Neural-network predictions for possibly hypothetical materials

K2AlGaSi2Te8 (space group C2/m), at 300 K by ML-r2SCAN+rVV10 => C_v-weighted anharmonic phonon linewidth as % of frequency 5.41
Sc6Al4Ag10Se15S5 (space group C222_1, orthorhombic), absolute temperature 300 K by ML-r²SCAN => C_v-weighted anharmonic phonon linewidth as % of frequency 6.98
Li3MnV3PO8 (space group R-3c, rhombohedral), absolute temperature 300 K by ML-r²SCAN => C_v-weighted anharmonic phonon linewidth as % of frequency 2.51
Na4NiPtO4 (space group Pmmm, orthorhombic), absolute temperature 300 K by ML-r²SCAN => C_v-weighted anharmonic phonon linewidth as % of frequency 1.59
Sr2CuO2I (space group R-3m, rhombohedral), absolute temperature 300 K by ML-r²SCAN => C_v-weighted anharmonic phonon linewidth as % of frequency 1.57
SrNiAs2O7 (space group P2_1/c, monoclinic), absolute temperature 300 K by ML-r2SCAN+U => C_v-weighted anharmonic phonon linewidth as % of frequency 2.16
MgY2O4 (space group Pnma, orthorhombic), absolute temperature 300 K by ML-r²SCAN => C_v-weighted anharmonic phonon linewidth as % of frequency 4.61
CuGa2PN4 (space group Pmn21), at 300 K by ML-r²SCAN => C_v-weighted anharmonic phonon linewidth as % of frequency 0.95
Cu2UO2(VO4)2 (space group P-1), at 300 K by ML-r²SCAN => C_v-weighted anharmonic phonon linewidth as % of frequency 3.10
AgGaIn4Te8 (space group F-43m, cubic), absolute temperature 300 K by ML-r²SCAN => C_v-weighted anharmonic phonon linewidth as % of frequency 3.65
Cs6Na9Ca2Be3Cl10F15 (space group P1, triclinic), absolute temperature 300 K by ML-r²SCAN => C_v-weighted anharmonic phonon linewidth as % of frequency 6.97
KSmHgTe3 (space group Cmcm, orthorhombic), absolute temperature 300 K by ML-r2SCAN+rVV10 => C_v-weighted anharmonic phonon linewidth as % of frequency 4.37
BaIn2Te4 (space group Pnma, orthorhombic), absolute temperature 300 K by ML-r2SCAN+rVV10 => C_v-weighted anharmonic phonon linewidth as % of frequency 2.50
MgGa2Se2S2 (space group C2, monoclinic), absolute temperature 300 K by ML-r²SCAN => C_v-weighted anharmonic phonon linewidth as % of frequency 0.88
KBaC3O2 (space group P2_1/c, monoclinic), absolute temperature 300 K by ML-r²SCAN => C_v-weighted anharmonic phonon linewidth as % of frequency 5.48
Mn2ZnSnTe2Se2 (space group Fmm2, orthorhombic), absolute temperature 300 K by ML-r2SCAN+rVV10 => C_v-weighted anharmonic phonon linewidth as % of frequency 2.13
Sr4Ca3Mg2Sb6 (space group Pc, monoclinic), absolute temperature 300 K by ML-r2SCAN+rVV10 => C_v-weighted anharmonic phonon linewidth as % of frequency 1.63
Sr2WO5 (space group C2, monoclinic), absolute temperature 300 K by ML-r²SCAN => C_v-weighted anharmonic phonon linewidth as % of frequency 2.87
Ba3GaAs3 (space group Cmcm), at 300 K by ML-r²SCAN => C_v-weighted anharmonic phonon linewidth as % of frequency 2.56
Re2P2Pb2Se7S3 (space group P-1, triclinic), absolute temperature 300 K by ML-r2SCAN+rVV10 => C_v-weighted anharmonic phonon linewidth as % of frequency 3.44
Y11AuGa20O48 (space group C2, monoclinic), absolute temperature 300 K by ML-r²SCAN => C_v-weighted anharmonic phonon linewidth as % of frequency 2.60
KTlSe (space group C2/m), at 300 K by ML-r2SCAN+rVV10 => C_v-weighted anharmonic phonon linewidth as % of frequency 4.77
MgCa2PSe4 (space group I-42m, tetragonal), absolute temperature 300 K by ML-r²SCAN => C_v-weighted anharmonic phonon linewidth as % of frequency 4.37
AgSc5Te8 (space group F-43m, cubic), absolute temperature 300 K by ML-r2SCAN+rVV10 => C_v-weighted anharmonic phonon linewidth as % of frequency 2.00
AlZnGaSnSb4 (space group P-1, triclinic), absolute temperature 300 K by ML-r2SCAN+rVV10 => C_v-weighted anharmonic phonon linewidth as % of frequency 0.66
Sr2SmTaO6 (space group P2_1/c, monoclinic), absolute temperature 300 K by ML-r²SCAN => C_v-weighted anharmonic phonon linewidth as % of frequency 3.47
Na5VO5 (space group C2/c, monoclinic), absolute temperature 300 K by ML-r²SCAN => C_v-weighted anharmonic phonon linewidth as % of frequency 3.64
SiPN3 (space group Cc, monoclinic), absolute temperature 300 K by ML-r²SCAN => C_v-weighted anharmonic phonon linewidth as % of frequency 0.33
Ba2Zr2Se3O3 (space group P-1, triclinic), absolute temperature 300 K by ML-r2SCAN+rVV10 => C_v-weighted anharmonic phonon linewidth as % of frequency 2.38
Sn2Se5 (space group Cc), at 300 K by ML-r2SCAN+rVV10 => C_v-weighted anharmonic phonon linewidth as % of frequency 2.97
Cd2CaAg2GeO6 (space group P4/mmm), at 300 K by ML-r²SCAN => C_v-weighted anharmonic phonon linewidth as % of frequency 4.94
monoclinic Sr2SbScO6, absolute temperature 300 K by ML-r2SCAN+U => C_v-weighted anharmonic phonon linewidth as % of frequency 2.56